Predictions of a model fitted to DFT (not simulated directly):

[ML-r2SCAN] Ni7P4Pu2 (space group Pmn2_1): ωp = 1.26 eV
[ML-r2SCAN] Au4In2La (space group I4/mmm), (101) slab: workfunction = 4.38 eV
[ML-r2SCAN+rVV10 with HSE06 band edges] Na(110) on LaGaO3(010) (orthorhombic perovskite structure): ΦBn = 2.03 eV
[ML-r2SCAN with HSE06 band edges] β-Ga2O3 (001) covered by ZrVSi (remark: this method failed a lab check): ΦBn = -0.05 eV
[ML-r2SCAN] Ni2PdYb (space group Cmcm): ωp = 2.96 eV
[ML-r2SCAN] CaGeSnY (space group Imm2): estimated electronic band gap = 0.00 eV
[an ML model of a dielectric-dependent hybrid + spin-orbit coupling] SrHf0.5Ti0.5O3–SrHf0.25Sn0.75O3 heterointerface grown on CaHf0.25Sn0.75O3(001) (remark: this method failed a lab check): conduction-band edge of SrHf0.25Sn0.75O3 above that of SrHf0.5Ti0.5O3 = 0.35 eV
[ML-r2SCAN] Fe8OsBe6Si9 (space group Cmmm), (010) surface: surface energy = 1.92 J/m²
[ML-r2SCAN+rVV10] MoO3 (100) (Pnma) on SrAgP (10-10) (P6_3/mmc) (remark: this method failed a lab check): work of separation = 0.86 J/m²
[ML-r2SCAN+rVV10] ML SnO/Au (110) interface: Wad (unrelaxed) = 1.25 J/m²
[an ML model of a dielectric-dependent hybrid + spin-orbit coupling] β-InScO3–β-(Al0.125Ga0.875)2O3 heterointerface grown on β-Ga2O3(010) (remark: this method failed a lab check): valence-band edge of β-InScO3 above that of β-Al0.25Ga1.75O3 = 0.23 eV
[ML-r2SCAN] AuC2Ti4Zn (space group P-6m2): ωp = 3.31 eV
[ML-r2SCAN] Mo2W2YZr (space group Cmmm), (201) slab: workfunction = 3.72 eV
[ML-r2SCAN+U] CuNi2O6Te (space group P1): elastic shear modulus = 68 GPa
[ML-r2SCAN] Al72AuLa23 (space group P-6m2): formation enthalpy = -0.45 eV atom⁻¹
[ML-r2SCAN] CuFePtRh (space group F-43m): ωp = 4.94 eV
[ML-r2SCAN] Cu15Nb2V3Se20 (space group P-42m): average electron effective mass = 2.8 m_e
[ML-r2SCAN+rVV10 with HSE06 band edges] ScNiBi (100) (F-43m) covered by HfN (100) (Fm-3m) (remark: this method failed a lab check): ΦBn = 0.14 eV
[ML-r2SCAN] MgS4Zn3 (space group P3): bulk modulus B = 72 GPa
[an ML model of a dielectric-dependent hybrid + spin-orbit coupling] LaScO3/CaZr0.75Ti0.25O3 on GdScO3(001) (remark: this method failed a lab check): valence-band edge of LaScO3 above that of CaZr0.75Ti0.25O3 = 0.39 eV
[ML-r2SCAN] Al3Ir on amorphous HfSiO4 (remark: a learned potential made the glass; this method failed a lab check): effective workfunction Φ_eff = 3.97 eV
[ML-r2SCAN] Co alloyed with Cr (T = 650 K): Gibbs free energy of grain boundary segregation = -0.20 eV
[ML-r2SCAN+rVV10 with HSE06 band edges] C2/m Ca3V2O8(100) on Pnma Sb2S3(100): valence-band edge of Ca3V2O8 above that of Sb2S3 = -2.31 eV
[ML-r2SCAN+U] Li4Ni3O16Ti5 (space group Cm): hole effective mass = 4.5 m_e
[ML-HSE06 + spin-orbit coupling] CdS–InAsP (P content 81.25%) heterointerface grown on GaSb(001) (remark: this method failed a lab check): conduction-band edge of InAs0.1875P0.8125 above that of CdS = -0.03 eV
[ML-r2SCAN] BaN2Sn (space group Cmce): average electron effective mass = 0.266 m_e
[an ML model of the study of adsorption in HSE06+D4 (starting from r2SCAN's structures)] HfO6W2 (space group P-31m), (2-1-14) slab: ΔE_ads(OH) at the HSE06-D4 level = -1.51 eV
[ML-r2SCAN] GaBN2 (space group I-42d), (102) surface: ionization energy = 5.86 eV
[ML-r2SCAN] Rh3Zn4 (space group R-3m), (11-23) slab: workfunction = 4.51 eV
[ML-r2SCAN] Ga2PdSr (space group R-3m): elastic shear modulus = 26.9 GPa
[ML-r2SCAN] Cd2F7Yb2 (space group P-1): elastic shear modulus = 24.9 GPa
[ML-r2SCAN+U] AlFe3Mn2O24P6 (space group P1): hole effective mass = 5.2 m_e